Surrogate-model predictions for possibly hypothetical materials (not simulated directly):

When Dy2AuH6Sn4 (R-3m) is calculated with ML-DFT (r2SCAN) (remark: probably metallic, and in good metals electrons carry most of the heat), the minimum phonon thermal conductivity is 0.563 W/(m·K). When Pd4Pt3Ag2 (C2/m) is calculated with ML-DFT (r2SCAN) (remark: probably metallic, and in good metals electrons carry most of the heat), the minimum phonon thermal conductivity is 0.726 W/(m·K). We ran ML-DFT (r2SCAN) on ScTi$_{4}$S$_{8}$ (F-43m) (remark: probably metallic, and in good metals electrons carry most of the heat) and found that its minimum phonon thermal conductivity is 0.92 W/(m·K). We ran ML-DFT (r2SCAN) on Ge$_{10}$Ga$_{6}$N (P-31m) (remark: probably metallic, and in good metals electrons carry most of the heat) and found that its minimum phonon thermal conductivity is 0.811 W/(m·K). When Ni$_{8}$CoAg$_{2}$ (C2/m) is calculated with ML-DFT (r2SCAN) (remark: probably metallic, and in good metals electrons carry most of the heat), the minimum phonon thermal conductivity is 1.18 W/(m·K). We ran ML-DFT (r2SCAN) on Y$_{5}$Fe$_{2}$RuC (P2) (remark: probably metallic, and in good metals electrons carry most of the heat) and found that its minimum phonon thermal conductivity is 0.654 W/(m·K). When Pd4SnGe3 (Pm) is calculated with ML-DFT (r2SCAN) (remark: probably metallic, and in good metals electrons carry most of the heat), the minimum phonon thermal conductivity is 0.751 W/(m·K). We ran ML-DFT (r2SCAN) on NpOGe (P4/nmm) (remark: probably metallic, and in good metals electrons carry most of the heat) and found that its minimum phonon thermal conductivity is 0.666 W/(m·K). We ran ML-DFT (r2SCAN) on GdFeNi$_{2}$ (R-3m) (remark: probably metallic, and in good metals electrons carry most of the heat) and found that its minimum phonon thermal conductivity is 0.824 W/(m·K). When Ho$_{5}$Au$_{24}$ (I-43m) is calculated with ML-DFT (r2SCAN) (remark: probably metallic, and in good metals electrons carry most of the heat), the minimum phonon thermal conductivity is 0.418 W/(m·K). We ran ML-DFT (r2SCAN) on La$_{2}$RhZn$_{3}$ (Pmm2) (remark: probably metallic, and in good metals electrons carry most of the heat) and found that its minimum phonon thermal conductivity is 0.458 W/(m·K). When Ti$_{6}$ScMg (P3m1) is calculated with ML-DFT (r2SCAN) (remark: probably metallic, and in good metals electrons carry most of the heat), the minimum phonon thermal conductivity is 0.96 W/(m·K). When ZnAlGaTe2S2 (C2) is calculated with ML-r2SCAN+rVV10, the minimum phonon thermal conductivity is 0.579 W/(m·K). We ran ML-DFT (r2SCAN) on Zr$_{2}$GaAl$_{5}$ (Pbam) (remark: probably metallic, and in good metals electrons carry most of the heat) and found that its minimum phonon thermal conductivity is 1.19 W/(m·K). We ran ML-DFT (r2SCAN) on CaMgGe$_{2}$ (P-3m1) (remark: probably metallic, and in good metals electrons carry most of the heat) and found that its minimum phonon thermal conductivity is 0.783 W/(m·K). We ran ML-DFT (r2SCAN) on Zr$_{4}$VB$_{6}$ (Cmmm) (remark: probably metallic, and in good metals electrons carry most of the heat) and found that its minimum phonon thermal conductivity is 2.05 W/(m·K). We ran ML-DFT (r2SCAN) on BaAu$_{4}$In$_{2}$ (I4/mcm) (remark: probably metallic, and in good metals electrons carry most of the heat) and found that its minimum phonon thermal conductivity is 0.379 W/(m·K). We ran ML-r2SCAN+U on Ni7VO8 (Fm-3m) and found that its minimum phonon thermal conductivity is 1.89 W/(m·K). When InGe$_{6}$Te$_{8}$ (R-3) is calculated with ML-r2SCAN+rVV10 (remark: probably metallic, and in good metals electrons carry most of the heat), the minimum phonon thermal conductivity is 0.287 W/(m·K). When La$_{2}$Zn$_{2}$SnSi (P3m1) is calculated with ML-DFT (r2SCAN) (remark: probably metallic, and in good metals electrons carry most of the heat), the minimum phonon thermal conductivity is 0.679 W/(m·K). When Ni$_{2}$Rh$_{2}$Al (R-3m) is calculated with ML-DFT (r2SCAN) (remark: probably metallic, and in good metals electrons carry most of the heat), the minimum phonon thermal conductivity is 1.27 W/(m·K). When Hf$_{7}$ZrTa$_{8}$P$_{8}$S$_{8}$ (P-42m) is calculated with ML-r2SCAN+rVV10 (remark: probably metallic, and in good metals electrons carry most of the heat), the minimum phonon thermal conductivity is 0.87 W/(m·K). We ran ML-DFT (r2SCAN) on ZrMg12 (I4/mmm) (remark: probably metallic, and in good metals electrons carry most of the heat) and found that its minimum phonon thermal conductivity is 1.02 W/(m·K). When Y$_{2}$PtIn (P2$_{1}$/m) is calculated with ML-DFT (r2SCAN) (remark: probably metallic, and in good metals electrons carry most of the heat), the minimum phonon thermal conductivity is 0.494 W/(m·K).